A: GeSrO2 has an ML-estimated forbidden gap of 4.34 eV.
A: WLa3Rb3O7F4 has an ML-estimated forbidden gap of 3.55 eV.
A: Cu3La6SeS9I has an ML-estimated forbidden gap of 2.29 eV.
A: Au1.9Ag0.1O3 has an ML-estimated forbidden gap of 1.63 eV.
A: TiNaSe2 has an ML-estimated forbidden gap of 1.14 eV.
A: SrGe0.6C0.4O3 has an ML-estimated forbidden gap of 5.22 eV.
A: Cs2H4S2HgO2 has an ML-estimated forbidden gap of 3.02 eV.
A: V2GaLu2LiO10 has an ML-estimated forbidden gap of 3.32 eV.
A: Al0.5Ga0.5AgTe2 has an ML-estimated forbidden gap of 1.68 eV.
A: ZnYKS3 has an ML-estimated forbidden gap of 3.28 eV.
A: K4Hf3InSe15 has an ML-estimated forbidden gap of 1.85 eV.
A: Sn0.2Ge0.8Se has an ML-estimated forbidden gap of 1.34 eV.